Read every value below as a machine-learned estimate of what the stated method would give, not as a calculation or measurement. Some random noise has been added.

In the case of SiO2 (P3221) containing an extra vanadium atom between lattice sites and Sn occupying one Si site as nearest neighbours (remark: all defects neutral), the pair binding energy from estimated HSE06 is about 3.1 eV.
Next is the nearest-neighbour pair of Mg occupying one Sr site and Fe substituting for Ti in SrTiO3, where estimated HSE06 puts the neutral complex binding energy at about 0.6 eV.
For the centre in bixbyite Sc2O3 resulting from the capture of the S interstitial by a vacancy on the O sublattice, estimated HSE06 gives the binding energy (neutral pair relative to its separate neutral parts, positive if bound) as 7.76 eV.
If estimated HSE06 is used for Sc2O3 with a single Te atom replacing O sitting right next to Zr at an interstitial site (remark: all defects neutral), the resulting binding energy is 1.2 eV.
For the nearest-neighbour pair of Bi substituting for Sn and a vacancy on the Sn sublattice in litharge-type SnO, we find the estimated HSE06 pairing energy (isolated neutral defects minus neutral pair, positive if bound) to be 1.16 eV.
We consider bulk 2H-MoS2 containing La on the Mo sublattice and the Ru_Mo substitutional defect as nearest neighbours, for which the estimated HSE06 binding energy (drop in energy from two distant neutral defects to one neutral pair) is 0.9 eV.
The estimated HSE06 result for the association energy (energy released on pairing, with all species neutral) of the Sb-on-O substitution and an extra Li atom between lattice sites side by side in wurtzite BeO is about 3.9 eV.
Entry for one Mo atom in place of a host W atom and H on the S sublattice side by side in WS2 (P63/mmc): estimated HSE06 pair binding strength (energy by which the neutral pair lies below its separate neutral constituents) = about 1.1 eV.
Going by estimated HSE06, the pair binding strength (energy by which the neutral pair lies below its separate neutral constituents) for a single Te atom replacing O as a nearest neighbour of substitutional Au on the Al site in Al2O3 (C2/m) should be 2.34 eV.
In estimated HSE06, the pair stabilization energy (energy saved by combining two neutral defects into a neutral complex) associated with a single Se atom replacing O immediately neighbouring substitutional Pt on the Zr site in monoclinic ZrO2 is 1.7 eV.
Based on estimated HSE06, the pair dissociation energy (energy needed to split the neutral pair into isolated neutral defects) for the nearest-neighbour configuration of H substituting for O and Si at a site normally held by O in rutile TiO2 is estimated at -1.1 eV.
The pair dissociation energy (energy needed to split the neutral pair into isolated neutral defects) for ZrO2 containing the Ta-on-Zr substitution and B at a site normally held by Zr as nearest neighbours, according to estimated HSE06, is 3.8 eV.
Our estimated HSE06 estimate of the binding energy (cost of moving the two defects far apart, all species neutral) for a single Fe interstitial adjacent to an extra Cl atom between lattice sites in zinc-blende CdTe is 2.1 eV.
The estimated HSE06 prediction for the pairing energy (isolated neutral defects minus neutral pair, positive if bound) of the 1NN complex of one Te atom in place of a host P atom with an interstitial Ni atom in zinc-blende InP is 0.7 eV.
The estimated HSE06 number for the binding energy (cost of moving the two defects far apart, all species neutral) of monolayer MoS2 containing Ta substituting for Mo and the Hf-on-Mo substitution as nearest neighbours is 0.46 eV.
This section concerns the V_Zn defect and substitutional Al on the In site side by side in InGaZnO4, whose binding energy (cost of moving the two defects far apart, all species neutral) in estimated HSE06 is 0.2 eV.
Within the estimated HSE06 approximation, the binding energy (drop in energy from two distant neutral defects to one neutral pair) for one Fe atom in place of a host In atom and an interstitial H atom side by side in InGaZnO4 takes the value 0.56 eV.
Question: For substitutional S on the C site and substitutional Sr on the C site on neighbouring sites in diamond, what is the association energy (energy released on pairing, with all species neutral) in estimated HSE06? Answer: 3.56 eV.
